Estimates from a network trained on simulations for possibly hypothetical materials.

When Tl2Sn10Te5Se6 (C2/c) is calculated with ML-r2SCAN+rVV10, the volume is 30.0 Å³ per atom.
When AuAl5S8 (F-43m) is calculated with ML-r2SCAN, the elastic constant (C12) is 82 GPa.